These calculated values have been blurred a little, so none is exact.

Applied to P63/mmc MnAs(10-11) on P-3m1 HfS2(0001) (remark: this method failed a lab check: a barrier's change between two metals on one substrate), approximate r²SCAN+rVV10 with HSE06 band edges gives the n-SBH as 0.4 eV.
For Hf-vacancy-assisted migration of Hf-site Si in polar orthorhombic HfO2 (4- charge state), the Em along [1 0 0] at the approximate DFT (r2SCAN) level of theory is 3.35 eV.
Next is the Ge3N4(10-10) (P31c)/CuAlTe2(110) (I-42d) heterojunction, where approximate r²SCAN+rVV10 with HSE06 band edges puts the VBO (film relative to the substrate) at about -1.84 eV.
The approximate hybrid DFT (HSE06) metastable (+/0) donor level below the conduction band for a H–As defect pair (H_i–As_Si) in alpha-quartz SiO2 (P3221) is 6.1 eV.
Estimated (+/0) donor level below the conduction band for an Y–F defect pair (Y_Zr–F_O) in ordered Hf0.5Zr0.5O2 (Pc, atomically ordered alloy) (approximate hybrid DFT (HSE06)): about 5.29 eV.
For a vacancy–O defect pair (V_N–O_N) in Si2N2O (Cmc21) (remark: O_N–v_N(-4) may not be converged; at or just beyond a band edge in HSE06), the approximate PBE0 (2−/4−) transition level below the conduction band is about 0.26 eV.
The predicted (0/−) acceptor level above the valence band for P on Si's site next to Zn on Si's site in diamond cubic Si (Fd-3m), using approximate DFT (r2SCAN), is 0.6 eV.
Here the unrelaxed W_sep for PbI2 monolayer supported on PdTe2 is given by approximate r²SCAN+rVV10 as about 0.2 J m-2.
We consider a vertical GeH/HfSe2 heterostructure of monolayers (remark: unreliable, as it has next to no gap; this method failed a lab check: barrier for holes), for which the approximate r²SCAN+rVV10 with HSE06 band edges VBO (bottom layer relative to the top layer) is -0.17 eV.
The migration barrier for 3D percolation obtained with approximate DFT (r2SCAN) for Sc-vacancy-assisted migration of Sc-site Ga in bixbyite Sc2O3 (3- charge state) is about 2.0 eV.
When Nb on Hf's site next to a vacancy of Hf in monoclinic HfO2 (P21/c) (remark: Nb_Hf–v_Hf can rearrange into a lower defect; v_Hf(-4) may not be converged) is treated with approximate hybrid DFT (HSE06), the association energy (EF = Ev + Eg/2, isolated defects minus complex) is 1.41 eV.
Entry for H migration by the interstitial mechanism in CoSi2 (Fm-3m, fluorite-type): approximate DFT (r2SCAN) migration barrier for 3D percolation = about 0.1 eV.
The table lists the approximate r²SCAN+rVV10 with HSE06 band edges n-SBH for a TiSi2(111) (Fddd)/MnSe(100) (Fm-3m) stack (remark: this method failed a lab check: a barrier's change between two metals on one substrate) as 1.64 eV.
Density functional theory with approximate r²SCAN+rVV10 with HSE06 band edges puts the VBO (bottom layer relative to the top layer) for a vertical PtSSe/MoS2 heterostructure of monolayers (remark: this method failed a lab check: barrier for holes) at 0.0 eV.
Approximate DFT (r2SCAN) predicts the grain boundary segregation free energy for Pb dissolved in Ir at 750 K to be about -1.63 eV.
Evaluating the Em along [1 2 -1] for Ga migration by the interstitial mechanism in LaAlO3 (R-3c, rhombohedral, charge +3) with approximate DFT (r2SCAN) gives about 0.32 eV.
The approximate r²SCAN+rVV10 with HSE06 band edges value of the VBO (bottom layer relative to the top layer) for a vertical W0.75Mo0.25Se2/MoSeTe heterostructure of monolayers (remark: this method failed a lab check: barrier for holes) is 0.18 eV.
Note that the approximate hybrid DFT (HSE06) association energy (neutral pair from neutral constituents, isolated defects minus complex) for a Si–Si defect pair (Si_Sc–Si_Sc) in bixbyite Sc2O3 is 1.46 eV.
